Predictions of a model fitted to DFT for known or invented materials (not first-principles results):

When Co4NbMgHf2Y2 [No. 71] is calculated with ML-r2SCAN, the intraband plasma frequency is 2.52 eV.
We ran ML-r2SCAN+rVV10 on Y4LaAs5 [No. 12] and found that its intraband plasma frequency is 1.47 eV.
When Rh12Ru18Sr25 [No. 65] is calculated with ML-r2SCAN, the intraband plasma frequency is 1.90 eV.
We ran ML-r2SCAN on Cu2InZr4 [No. 71] and found that its intraband plasma frequency is 2.79 eV.
We ran ML-r2SCAN on Sr3Pd2Zn2As4 [P-3m1] and found that its intraband plasma frequency is 3.39 eV.
We ran ML-r2SCAN on Sr2Au4As3Ga [No. 115] and found that its intraband plasma frequency is 3.86 eV.
When Rh7PtSn7Ni3Sc21 [No. 194] is calculated with ML-r2SCAN, the intraband plasma frequency is 1.45 eV.
When Sc4NSe2S [No. 10] is calculated with ML-r2SCAN, the intraband plasma frequency is 2.97 eV.
We ran ML-r2SCAN on Al2CoY6 [No. 189] and found that its intraband plasma frequency is 2.30 eV.
When Sc3HfS [Pnma] is calculated with ML-r2SCAN, the intraband plasma frequency is 1.71 eV.
We ran ML-r2SCAN on Al2GaZnSc3Ge2 [No. 38] and found that its intraband plasma frequency is 3.23 eV.
We ran ML-r2SCAN on LaAl2FeCuSiPd7 [P-1] and found that its intraband plasma frequency is 3.17 eV.
We ran ML-r2SCAN on Ni6CaSi4 [No. 187] and found that its intraband plasma frequency is 3.45 eV.
We ran ML-r2SCAN on WV6Al9Nb6Ta [No. 38] and found that its intraband plasma frequency is 1.89 eV.
We ran ML-r2SCAN+rVV10, from the Fermi surface on Ta2MgSe4 [No. 164] and found that its average plasma frequency is 1.96 eV.
When Y3Ga8 [Immm] is calculated with ML-r2SCAN, the intraband plasma frequency is 4.01 eV.
We ran ML-r2SCAN on In3Cu8Mg [No. 156] and found that its intraband plasma frequency is 5.63 eV.
When Zn7FeSiGe7Rh12 [No. 99] is calculated with ML-r2SCAN, the intraband plasma frequency is 3.21 eV.
When IrNiMg2As2 [No. 72] is calculated with ML-r2SCAN, the intraband plasma frequency is 2.91 eV.
We ran ML-r2SCAN+rVV10, from the Fermi surface on Sr2InSe4 [No. 10] and found that its average plasma frequency is 2.28 eV.
When NMnIn5 [No. 123] is calculated with ML-r2SCAN, the intraband plasma frequency is 4.53 eV.
When Ni2OAu [No. 160] is calculated with ML-r2SCAN, the intraband plasma frequency is 4.15 eV.
When CrTa2Ti2 [No. 3] is calculated with ML-r2SCAN, the intraband plasma frequency is 3.10 eV.
When CaCoNb4 [Pmma] is calculated with ML-r2SCAN, the intraband plasma frequency is 3.00 eV.
We ran ML-r2SCAN on Au3Pd9Ag2Cu2 [No. 156] and found that its intraband plasma frequency is 5.01 eV.
We ran ML-r2SCAN on SnPd3Mg2Y3 [No. 38] and found that its intraband plasma frequency is 3.44 eV.
We ran ML-r2SCAN on LaRhAl3 [I4mm] and found that its intraband plasma frequency is 4.55 eV.
When Sc5InZn4 [P4/mmm] is calculated with ML-r2SCAN, the intraband plasma frequency is 3.66 eV.
We ran ML-r2SCAN on SnRh6Cr5 [No. 65] and found that its intraband plasma frequency is 3.08 eV.
We ran ML-r2SCAN on Ga2AuIrLa [No. 6] and found that its intraband plasma frequency is 4.07 eV.
We ran ML-r2SCAN on PtFe2Ti3 [No. 160] and found that its intraband plasma frequency is 3.48 eV.
When GeRh3 [No. 74] is calculated with ML-r2SCAN, the intraband plasma frequency is 3.78 eV.